Compound; Symmetry; System; Theory; CO adsorption energy (RPBE) [eV]
Ta6PtGa; Pm-3; (1 1 1) slab; ML-RPBE; -2.5